{"compound": "rhombohedral ordered Sc0.75Al0.25BeBN2O", "space_group": "R3m", "method": "ML-r²SCAN", "remark": "without LO-TO splitting", "highest-frequency Γ mode without LO–TO splitting [cm^-1]": 1274}
{"compound": "orthorhombic BaGeSe3", "space_group": "Pnma", "method": "ML-r2SCAN+rVV10", "remark": "without LO-TO splitting", "highest-frequency Γ mode without LO–TO splitting [cm^-1]": 314}
{"compound": "orthorhombic magnesium selenite", "space_group": "Pnma", "method": "ML-r²SCAN", "remark": "without LO-TO splitting", "highest-frequency Γ mode without LO–TO splitting [cm^-1]": 793}
{"compound": "Mn2SnSiO6", "space_group": "I41/amd", "method": "ML-r²SCAN", "remark": "without LO-TO splitting", "highest-frequency Γ mode without LO–TO splitting [cm^-1]": 946}
{"compound": "triclinic La6CrMn2S14", "space_group": "P1", "method": "ML-r²SCAN", "remark": "without LO-TO splitting", "highest-frequency Γ mode without LO–TO splitting [cm^-1]": 371}
{"compound": "tetragonal Rb2KHoF6", "space_group": "I4/m", "method": "ML-r²SCAN", "remark": "without LO-TO splitting", "highest-frequency Γ mode without LO–TO splitting [cm^-1]": 480}
{"compound": "orthorhombic LaCo2O2(IO4)", "space_group": "Pnma", "method": "ML-r2SCAN+U", "remark": "without LO-TO splitting", "highest-frequency Γ mode without LO–TO splitting [cm^-1]": 767}
{"compound": "Zn3V2O8", "space_group": "P21/c", "method": "ML-r²SCAN", "remark": "without LO-TO splitting", "highest-frequency Γ mode without LO–TO splitting [cm^-1]": 932}
{"compound": "monoclinic Ag7Cu(P2O7)4", "space_group": "C2", "method": "ML-r²SCAN", "remark": "without LO-TO splitting", "highest-frequency Γ mode without LO–TO splitting [cm^-1]": 1144}
{"compound": "rhombohedral Y6Al6CuRh16", "space_group": "R-3m", "method": "ML-r²SCAN", "remark": "without LO-TO splitting", "highest-frequency Γ mode without LO–TO splitting [cm^-1]": 360}
{"compound": "cubic CaPd2", "space_group": "Fd-3m", "method": "ML-r²SCAN", "remark": "without LO-TO splitting", "highest-frequency Γ mode without LO–TO splitting [cm^-1]": 247}
{"compound": "monoclinic CrTaO3", "space_group": "C2/m", "method": "ML-r²SCAN", "remark": "without LO-TO splitting", "highest-frequency Γ mode without LO–TO splitting [cm^-1]": 772}
{"compound": "monoclinic Pr4N2Se3", "space_group": "C2/m", "method": "ML-r²SCAN", "remark": "without LO-TO splitting", "highest-frequency Γ mode without LO–TO splitting [cm^-1]": 606}
{"compound": "monoclinic Cs2HgGeTeS3", "space_group": "Cm", "method": "ML-r2SCAN+rVV10", "remark": "without LO-TO splitting", "highest-frequency Γ mode without LO–TO splitting [cm^-1]": 390}
{"compound": "triclinic RhGe4P4", "space_group": "P1", "method": "ML-r²SCAN", "remark": "without LO-TO splitting", "highest-frequency Γ mode without LO–TO splitting [cm^-1]": 391}
{"compound": "trigonal bismuth sulfide", "space_group": "P-3m1", "method": "ML-r2SCAN+rVV10", "remark": "without LO-TO splitting", "highest-frequency Γ mode without LO–TO splitting [cm^-1]": 268}
{"compound": "monoclinic SrMnCl4", "space_group": "P2/c", "method": "ML-r2SCAN+rVV10", "remark": "without LO-TO splitting", "highest-frequency Γ mode without LO–TO splitting [cm^-1]": 271}
{"compound": "In2NiO4", "space_group": "Cmce", "method": "ML-PBEsol+U", "remark": "without LO-TO splitting", "highest-frequency Γ mode without LO–TO splitting [cm^-1]": 645}
{"compound": "tetragonal LuCu2O4", "space_group": "I41/a", "method": "ML-r²SCAN", "remark": "without LO-TO splitting", "highest-frequency Γ mode without LO–TO splitting [cm^-1]": 653}
{"compound": "rhombohedral Ba3InRhO6", "space_group": "R-3c", "method": "ML-r²SCAN", "remark": "without LO-TO splitting", "highest-frequency Γ mode without LO–TO splitting [cm^-1]": 553}
{"compound": "ZnSb2", "space_group": "P21/c", "method": "ML-r2SCAN+rVV10", "remark": "without LO-TO splitting", "highest-frequency Γ mode without LO–TO splitting [cm^-1]": 212}
{"compound": "Bi3AsSe6", "space_group": "R3m", "method": "ML-r2SCAN+rVV10", "remark": "without LO-TO splitting", "highest-frequency Γ mode without LO–TO splitting [cm^-1]": 213}
{"compound": "BaSr3Ca4Se8", "space_group": "Pmmn", "method": "ML-r2SCAN+rVV10", "remark": "without LO-TO splitting", "highest-frequency Γ mode without LO–TO splitting [cm^-1]": 221}
{"compound": "cubic potassium bromide", "space_group": "Fm-3m", "method": "ML-r²SCAN", "remark": "without LO-TO splitting", "highest-frequency Γ mode without LO–TO splitting [cm^-1]": 120}